Task: estimate the ML-r2SCAN+rVV10 with HSE06 band edges result for Tl on the Pb site (TlPb) in monoclinic PbK$_{2}$S$_{2}$ (space group P2$_{1}$/c, no. 14) (Δμ at the growth limit of lowest defect ΔH$_{f}$) (remark: further charges may be stable).
Answer: defect formation energy E^f for a mid-gap Fermi level 0.24 eV

Q: What does ML-r2SCAN+rVV10 with HSE06 band edges give for Si on Ge's site in Be2GeSiAs4 (space group I-4) (in the growth that favours it most) (remark: further charges may be stable)?
A: The defect formation energy E^f for a mid-gap Fermi level is 0.01 eV.

Task: estimate the ML-r2SCAN+rVV10 with HSE06 band edges result for Rh on As's site in ZnAs2O4 (space group P21/c) (in the growth that favours it most) (remark: further charges may be stable).
Answer: defect formation energy E^f for a mid-gap Fermi level 2.53 eV

Task: estimate the ML-r2SCAN with HSE06 band edges result for Ag vacancy in AgPS3 (space group Pnma) (in the growth that favours it most) (remark: further charges may be stable).
Answer: defect formation energy E^f for a mid-gap Fermi level -0.14 eV

Q: What does ML-r2SCAN with HSE06 band edges give for K vacancy in KNb13O33 (space group C2/m) (in the growth that favours it most) (remark: further charges may be stable)?
A: The defect formation energy E^f for a mid-gap Fermi level is 0.94 eV.

Q: What does an ML model of the study of a defect (r2SCAN, against HSE06's band edges) give for interstitial H in MgB7 (space group Imma) (remark: further charges may be stable)?
A: The defect formation energy for a midgap Fermi level, minimized over the allowed atomic chemical potentials is 1.02 eV.

Task: estimate the ML-r2SCAN+rVV10 with HSE06 band edges result for F on the Te site (FTe) in monoclinic InAgTeS (space group Cc, no. 9) (Δμ at the growth limit of lowest defect ΔH$_{f}$) (remark: further charges may be stable).
Answer: defect formation energy E^f for a mid-gap Fermi level 1.28 eV

Q: What does ML-r2SCAN+rVV10 with HSE06 band edges give for interstitial H in Ca3AsCl3 (space group Pm-3m) (in the growth that favours it most) (remark: further charges may be stable)?
A: The defect formation energy E^f for a mid-gap Fermi level is 1.61 eV.

Task: estimate the ML model of the study of a defect (r2SCAN+rVV10, against HSE06's band edges) result for an interstitial Na atom (Na$_{i}$) in orthorhombic CaS (space group Cmcm, no. 63) (remark: further charges may be stable).
Answer: defect formation energy for a midgap Fermi level, minimized over the allowed atomic chemical potentials 0.93 eV

Q: What does ML-r2SCAN with HSE06 band edges give for Cl on O's site in Ca3SiO (space group Imma) (in the growth that favours it most) (remark: further charges may be stable)?
A: The defect formation energy E^f for a mid-gap Fermi level is 1.94 eV.

Q: What does ML-r2SCAN+rVV10 with HSE06 band edges give for a Ge-on-Pd antisite (GePd) in monoclinic PdGeO$_{3}$ (space group C2/m, no. 12) (Δμ at the growth limit of lowest defect ΔH$_{f}$) (remark: further charges may be stable)?
A: The defect formation energy E^f for a mid-gap Fermi level is 2.28 eV.

Task: estimate the ML model of the study of a defect (r2SCAN, against HSE06's band edges) result for an interstitial H atom (H$_{i}$) in cubic SiC (space group F$\bar{4}$3m, no. 216) (remark: further charges may be stable).
Answer: defect formation energy for a midgap Fermi level, minimized over the allowed atomic chemical potentials 2.38 eV

Q: What does ML-r2SCAN with HSE06 band edges give for Mg on Na's site in Na2Zn4W4SiO16F6 (space group P-1) (in the growth that favours it most) (remark: further charges may be stable)?
A: The defect formation energy E^f for a mid-gap Fermi level is 0.06 eV.

Task: estimate the ML-r2SCAN with HSE06 band edges result for a native Sn interstitial (Sn$_{i}$) in monoclinic SnLa$_{2}$O$_{4}$ (space group P2$_{1}$, no. 4) (Δμ at the growth limit of lowest defect ΔH$_{f}$) (remark: further charges may be stable).
Answer: defect formation energy E^f for a mid-gap Fermi level 2.50 eV

Q: What does ML-r2SCAN with HSE06 band edges give for Ge on the P site (GeP) in monoclinic CoP$_{2}$ (space group P2$_{1}$/c, no. 14) (Δμ at the growth limit of lowest defect ΔH$_{f}$) (remark: further charges may be stable)?
A: The defect formation energy E^f for a mid-gap Fermi level is 0.70 eV.

Task: estimate the ML-r2SCAN with HSE06 band edges result for a vacant Cl site (VCl) in trigonal Ac$_{2}$AsH$_{2}$Cl (space group P$\bar{3}$m1, no. 164) (Δμ at the growth limit of lowest defect ΔH$_{f}$) (remark: further charges may be stable).
Answer: defect formation energy E^f for a mid-gap Fermi level 0.09 eV

Q: What does ML-r2SCAN with HSE06 band edges give for Zn vacancy in Ba2ZnO3 (space group P-3m1) (in the growth that favours it most) (remark: further charges may be stable)?
A: The defect formation energy E^f for a mid-gap Fermi level is 0.95 eV.

Task: estimate the ML-r2SCAN with HSE06 band edges result for Al on the Zr site (AlZr) in zircon-type ZrSiO$_{4}$ (Δμ at the growth limit of lowest defect ΔH$_{f}$) (remark: further charges may be stable).
Answer: defect formation energy E^f for a mid-gap Fermi level 1.96 eV

Q: What does ML-r2SCAN with HSE06 band edges give for Te vacancy in AgMg2GaTe4 (space group I-42m) (in the growth that favours it most) (remark: further charges may be stable)?
A: The defect formation energy E^f for a mid-gap Fermi level is 2.55 eV.

Task: estimate the ML-r2SCAN with HSE06 band edges result for a native Li interstitial (Li$_{i}$) in orthorhombic Ta$_{3}$LiK$_{2}$O$_{9}$ (space group Cmmm, no. 65) (Δμ at the growth limit of lowest defect ΔH$_{f}$) (remark: further charges may be stable).
Answer: defect formation energy E^f for a mid-gap Fermi level -0.92 eV

Task: estimate the ML model of the study of a defect (r2SCAN, against HSE06's band edges, with one trapped carrier's self-interaction removed) result for Zr on the Si site (ZrSi) in orthorhombic SiO$_{2}$ (space group Ibam, no. 72) (remark: further charges may be stable).
Answer: defect formation energy for a midgap Fermi level, minimized over the allowed atomic chemical potentials 2.18 eV

Q: What does ML-r2SCAN with HSE06 band edges give for Zr on the O site (ZrO) in triclinic WCu$_{2}$O$_{4}$ (space group P$\bar{1}$, no. 2) (Δμ at the growth limit of lowest defect ΔH$_{f}$) (remark: further charges may be stable)?
A: The defect formation energy E^f for a mid-gap Fermi level is 6.27 eV.

Q: What does ML-r2SCAN with HSE06 band edges give for a vacant Zr site (VZr) in monoclinic Zr$_{3}$PbO$_{7}$ (space group P2$_{1}$/m, no. 11) (Δμ at the growth limit of lowest defect ΔH$_{f}$) (remark: further charges may be stable)?
A: The defect formation energy E^f for a mid-gap Fermi level is 0.75 eV.

Q: What does an ML model of the study of a defect (r2SCAN, against HSE06's band edges) give for In on the Cd site (InCd) in tetragonal Sn$_{2}$CdBeAs$_{4}$ (space group I$\bar{4}$, no. 82) (remark: further charges may be stable)?
A: The defect formation energy for a midgap Fermi level, minimized over the allowed atomic chemical potentials is -0.01 eV.